A fluorine-for-sulfur substitution (FS) in NbS3 (P21/c, #14) (in the growth that favours it most) was studied in ML-r2SCAN+rVV10 with HSE06 band edges (remark: further charges may be stable), where its E_form (EF at midgap) equals 1.02 eV.

A lithium-for-strontium substitution (LiSr) in SrSiO3 (Pm-3m, #221) (in the growth that favours it most) was studied in ML-r2SCAN with HSE06 band edges (remark: further charges may be stable), where its E_form (EF at midgap) equals 0.41 eV.

Antisite chromium on the ytterbium sublattice (CrYb) in Yb2CrO6 (C2/c, #15) (in the growth that favours it most) was studied in ML-r2SCAN with HSE06 band edges (remark: further charges may be stable), where its E_form (EF at midgap) equals 1.57 eV.

A magnesium vacancy defect (VMg) in Ra2MgSb2 (Ibam, #72) (in the growth that favours it most) was studied in ML-r2SCAN+rVV10 with HSE06 band edges (remark: further charges may be stable), where its E_form (EF at midgap) equals 0.93 eV.

Within an ML model of the study of a defect (r2SCAN, against HSE06's band edges, with one trapped carrier's self-interaction removed), a tin-for-selenium substitution (SnSe) in LiPb3SiSe4I3 (P63, #173) (remark: further charges may be stable) is found to have a defect formation energy for a midgap Fermi level, minimized over the allowed atomic chemical potentials of 1.89 eV.

Within ML-r2SCAN+rVV10 with HSE06 band edges, a gallium-for-zinc substitution (GaZn) in MgCd2ZnSe4 (I-4, #82) (in the growth that favours it most) (remark: further charges may be stable) is found to have an E_form (EF at midgap) of -0.40 eV.

A germanium-for-sulfur substitution (GeS) in Zn2P2S6 (C2/m, #12) (in the growth that favours it most) was studied in ML-r2SCAN+rVV10 with HSE06 band edges (remark: further charges may be stable), where its E_form (EF at midgap) equals 2.19 eV.

Si vacancy in HSi2O3F3 (P3) (in the growth that favours it most) was studied in ML-r2SCAN with HSE06 band edges (remark: further charges may be stable), where its E_form (EF at midgap) equals 5.02 eV.

A nitrogen-for-oxygen substitution (NO) in bodieite (Bi2(SO4)(TeO3)2) (in the growth that favours it most) was studied in ML-r2SCAN with HSE06 band edges (remark: further charges may be stable), where its E_form (EF at midgap) equals 2.97 eV.

Within ML-r2SCAN with HSE06 band edges, O vacancy in BiTaO4 (Cm) (in the growth that favours it most) (remark: further charges may be stable) is found to have an E_form (EF at midgap) of 0.35 eV.

Within ML-r2SCAN+rVV10 with HSE06 band edges, a zinc vacancy defect (VZn) in ZnSbP (P41212, #92) (in the growth that favours it most) (remark: further charges may be stable) is found to have an E_form (EF at midgap) of 1.14 eV.